Rough figures, taken from calculations and perturbed at random

compound; space group; system; method; result
monoclinic HfO2; -; first-neighbour pair formed by substitutional Al on the Hf site and the Cu_i defect; approximate HSE06; +2/+1 ionization level above the VBM 0.47 eV
alpha-Al2O3; R-3c; Ga_Al substitution beside C at an Al site; approximate HSE06; +2/+1 level relative to the VBM 0.39 eV